ML-HSE06 gives LaHIF (#160) an estimated lowest direct bandgap of 4.46 eV.
ML-r²SCAN+rVV10 predicts that Ag2BeSnO4 (I-42m) has a Young modulus of 75 GPa.
ML-r²SCAN+rVV10 predicts that a BN (110) (F4̄3m)/AlInAs₂ (112) (P4̄m2) [zincblende (110)] junction has a dipole potential step across the interface of 0.24 eV.
ML-r2SCAN predicts that Zr₅Mn₄Ga (#47) has a product of resistivity and electron mean free path along the least favourable axis of 60 ×10⁻¹⁶ Ω m².